According to ML-DFT-r2SCAN, ordered Mg₀.₈Zn₀.₂Te in R3m has a mean κ_lat at room temperature with no phonon–isotope scattering (r2SCAN phonon BTE) of 10 W/m·K.
According to ML-r2SCAN+rVV10, Ge₂O₃ in R3̄ (at a temperature of 300 K) has a lattice thermal conductivity κ_pure of isotopically pure material of 29 W/m·K.
At the ML-r2SCAN+rVV10 level, Ga₂Ag₂TeS₃ in P1̄ (at a temperature of 300 K) shows a lattice thermal conductivity κ_pure of isotopically pure material of 0.5 W/m·K.
At the ML-r2SCAN+rVV10 level, Li3Ca3AlAs4 in P63mc (at 300 K) shows a lattice thermal conductivity κ_pure of isotopically pure material of 2.6 W/m·K.
At the ML-DFT-r2SCAN level, C₃H₅ClN₂O in P2₁/c (at a temperature of 300 K) shows a lattice thermal conductivity κ_pure of isotopically pure material of 1.6 W/m·K.
According to ML-DFT-r2SCAN, the scandium zinc arsenide ScZn₃As₃ in P6₃mc (temperature: 300) has a mean κ_lat at room temperature with no phonon–isotope scattering (r2SCAN phonon BTE) of 2.0 W/m·K.
At the ML-DFT-r2SCAN level, Ca₄P₆N₁₂S in I4̄3m (at a temperature of 300 K) shows a lattice thermal conductivity κ_pure of isotopically pure material of 5 W/m·K.
According to ML-r2SCAN+rVV10, CsGdZnSe3 in Cmcm (at 300 K) has a lattice thermal conductivity κ_pure of isotopically pure material of 1.5 W/m·K.